ML estimates for real and hypothetical materials:

ML-r²SCAN predicts that one yttrium and one germanium atom with their lattice sites swapped in yttrium pyrogermanate (Fd-3m, No. 227) (charge: 0) has an energy cost of swapping two nearby atoms of 3.9 eV. ML-r²SCAN gives one iron and one copper atom with their lattice sites swapped in FeCuSe4 (P21/c, No. 14) (charge: 0) an energy cost of swapping two nearby atoms of 0.5 eV. ML-r²SCAN gives one sulfur and one manganese atom with their lattice sites swapped in Mn6YS6 (P6/mmm, No. 191) (charge: 0) an energy cost of swapping two nearby atoms of 3.7 eV. ML-r²SCAN predicts that one aluminum and one gallium atom with their lattice sites swapped in ordered Ga1.75Al0.25Te3 (P-1, No. 2) (charge: 0) has an energy cost of swapping two nearby atoms of 0.0 eV. ML-r²SCAN predicts that Ga and Ni on each other's sites in Ag3Ni4Ga4 (I-43m) (charge: 0) has an energy cost of swapping two nearby atoms of 1.2 eV. ML-r²SCAN gives one lead and one platinum atom with their lattice sites swapped in PbPtS (P4/nmm, No. 129) (charge: 0) an energy cost of swapping two nearby atoms of 2.9 eV. ML-r²SCAN predicts that one yttrium and one vanadium atom with their lattice sites swapped in V5HfY2O17 (I41/a, No. 88) (charge: 0) has an energy cost of swapping two nearby atoms of 3.0 eV. ML-r2SCAN+rVV10 predicts that one indium and one germanium atom with their lattice sites swapped in In4GeS4 (Pa-3, No. 205) (charge: 0) has an energy cost of swapping two nearby atoms of 1.2 eV. ML-r²SCAN predicts that one aluminum and one scandium atom with their lattice sites swapped in scandium trialuminide (R-3m, No. 166) (charge: 0) has an energy cost of swapping two nearby atoms of 2.5 eV. ML-r²SCAN gives one silicon and one oxygen atom with their lattice sites swapped in Bi2Si2O7 (P-1, No. 2) (charge: 0) an energy cost of swapping two nearby atoms of 10.4 eV. ML-r²SCAN gives one indium and one scandium atom with their lattice sites swapped in Gd2InSc3 (P4/mmm, No. 123) (charge: 0) an energy cost of swapping two nearby atoms of 1.0 eV. ML-r²SCAN predicts that one oxygen and one copper atom with their lattice sites swapped in Bi3Cu3AsSeO8 (C2, No. 5) (charge: 0) has an energy cost of swapping two nearby atoms of 3.0 eV.